Estimates for ideal, clean interfaces

Formula	Method	Remark	Result
titanium disilicide (010) (Fddd)/scandium monogermanide (010) (Cmcm)	ML-r2SCAN+rVV10	-	work of separation (WoS) 2.29 J/m^2
Na2PtO2(011) (Immm)/Cu2SiS3(010) (Cc)	ML-r2SCAN+rVV10	-	work of separation (WoS) 0.6 J/m^2
nickel(111)/calcium fluoride (110) (fluorite structure) stack	ML-r2SCAN+rVV10	this method failed a lab check: a work of adhesion's change between two substrates	interfacial cleavage energy 0.59 J/m^2
zinc germanium phosphide (100) (I-42d)/zinc thiogallate (100) (I-4)	ML-r2SCAN+rVV10	-	work of separation (WoS) 1.67 J/m^2
diyttrium carbide (0001) (R-3m)/tantalum diantimonide (10-1) (C2/m)	ML-r2SCAN+rVV10	-	work of separation (WoS) 2.34 J/m^2
tungsten mononitride (0001) (P-6m2)/PtAl(100) (P2_13)	ML-r2SCAN+rVV10	-	work of separation (WoS) 4.37 J/m^2
titanium aluminide (101) (P4/mmm)/PdCoO2(0001) (R-3m)	ML-r2SCAN+rVV10	-	work of separation (WoS) 6.16 J/m^2
CoPt(001) (P4/mmm)/hafnium oxide (100) (P4_2/nmc)	ML-r2SCAN+rVV10	this method failed a lab check: work of separation	work of separation (WoS) 1.83 J/m^2
copper germanium telluride (010) (Imm2)/cesium hexachlorostannate (110) (Fm-3m)	ML-r2SCAN+rVV10	this method failed a lab check: work of separation	work of separation (WoS) 0.16 J/m^2
scandium trialuminide (100) (Pm-3m)/RbNdSe2(10-11) (R-3m)	ML-r2SCAN+rVV10	this method failed a lab check: work of separation	work of separation (WoS) 0.7 J/m^2
diplatinum silicide (100) (I4/mmm)/titanium trialuminide (001) (I4/mmm)	ML-r2SCAN+rVV10	-	work of separation (WoS) 3.72 J/m^2
CuPd(110)/tungsten monoboride (110) (α-MoB structure) stack	ML-r2SCAN+rVV10	this method has passed no lab check, and failed one on pairs that react	interfacial cleavage energy 3.53 J/m^2
hafnium(10-11) (P6_3/mmc)/silver cobalt oxide (0001) (P6_3/mmc)	ML-r2SCAN+rVV10	this method failed a lab check: work of separation	work of separation (WoS) 2.94 J/m^2
CZTS(001) (I-4)/indium fluoride (10-14) (R-3c)	ML-r2SCAN+rVV10	-	work of separation (WoS) 1.01 J/m^2
Fd-3m YPt2(111) on P-6m2 MoP(10-10)	ML-r2SCAN+rVV10	-	work of separation (WoS) 3.03 J/m^2
Cd(0001) on Mo2C(101) (ζ-Fe2N structure)	ML-r2SCAN+rVV10	this method has passed no lab check, and failed one on pairs that react	interfacial cleavage energy 2.2 J/m^2
Fm-3m NdSe(100) on P63/mmc AuSn(10-11)	ML-r2SCAN+rVV10	-	work of separation (WoS) 1.5 J/m^2
niobium phosphide (001) (I4_1md)/magnesium germanide (111) (Fm-3m)	ML-r2SCAN+rVV10	this method failed a lab check: work of separation	work of separation (WoS) 2.13 J/m^2
platinum(111)/N-terminated molybdenum mononitride (11−20) (δ-MoN structure) stack	ML-r2SCAN+rVV10	this method has passed no lab check, and failed one on pairs that react	interfacial cleavage energy 1.94 J/m^2
V6C5(0001) (P3_112)/indium(101) (I4/mmm)	ML-r2SCAN+rVV10	-	work of separation (WoS) 2.2 J/m^2
diniobium carbide (201) (Pnma)/V2B3(010) (Cmcm)	ML-r2SCAN+rVV10	-	work of separation (WoS) 5.61 J/m^2
copper(110) (Fm-3m)/nickel monoboride (110) (Cmcm)	ML-r2SCAN+rVV10	-	work of separation (WoS) 3.13 J/m^2
Fm-3m Ag(100) on P-3m1 PtSe2(0001)	ML-r2SCAN+rVV10	-	work of separation (WoS) 0.98 J/m^2
scandium diboride (10-11) (P6/mmm)/NdPt2(110) (Fd-3m)	ML-r2SCAN+rVV10	-	work of separation (WoS) 3.18 J/m^2
VTc(110) (Pm-3m)/barium bismuthate (10-1) (C2/m)	ML-r2SCAN+rVV10	this method failed a lab check: work of separation	work of separation (WoS) 3.72 J/m^2
tantalum disulfide (0001) (P6_3/mmc)/CsAgO(110) (I4/m)	ML-r2SCAN+rVV10	this method failed a lab check: work of separation	work of separation (WoS) 0.49 J/m^2
tantalum nitride (100) (Fm-3m)/thallium(10-11) (P6_3/mmc)	ML-r2SCAN+rVV10	-	work of separation (WoS) 1.06 J/m^2
calcium titanate (100) (Pnma)/germanium telluride (11-20) (R3m)	ML-r2SCAN+rVV10	-	work of separation (WoS) 0.51 J/m^2
LaMg3(110) (Fm-3m)/BaPd(010) (Cmcm)	ML-r2SCAN+rVV10	-	work of separation (WoS) 1.02 J/m^2
Fm-3m NbN(100) on P4/nmm ZrS(001)	ML-r2SCAN+rVV10	-	work of separation (WoS) 1.19 J/m^2
Gd2BiO2(101) (I4/mmm)/NaHoS2(0001) (R-3m)	ML-r2SCAN+rVV10	this method failed a lab check: work of separation	work of separation (WoS) 1.19 J/m^2
LaZn(100) (Pm-3m)/dinickel boride (211) (I4/mcm)	ML-r2SCAN+rVV10	-	work of separation (WoS) 3.61 J/m^2